Estimates, from a fitted model

For each compound: ML-estimated bandgap [electron volts]; ML-estimated atomic volume [Å³ per atom]
Na6Zn4C5 1.6, 17.8
YFeSe3 (Pnma) 0.62, 22
Mn0.1Sn0.9Se 0.74, 26
SnCuCsS3 1.6, 27
AlP0.75As0.25 2.2, 21
Cd0.6Mg0.4Zn4SeTe4 (Imm2) 2.1, 28
Sr16Nb5N19 2.2, 18.9
Si0.8Ge0.2S2 3.6, 24
TaBaS2 0.64, 23
Cu0.5Ag0.5CrP2Se6 0.9, 23
In1.5Cu0.6Se2.4 1.1, 26
BaGa3.2Fe0.8S7 2.4, 23
Lu0.13Tm0.87VO4 3.7, 13.0
LiGaSeS 3.6, 21
Al0.1In0.9N 1.3, 14.9
Fe1.4Co0.6O3 1.8, 10.0
MnSbTe 0.67, 26
Cd4SmB3O10 3.7, 12.0
Sr6Ga5Sb3O21 4.1, 13.2
BiOBr0.92I0.08 2.3, 21
Eu2FeF9 3.9, 13.5
Cs3Bi0.36Sb1.64Br9 2.4, 38
Cu1.6Zn1.25Ge0.049Sn0.931Se4 1.1, 23
TlZn2NBr2O3 3.7, 21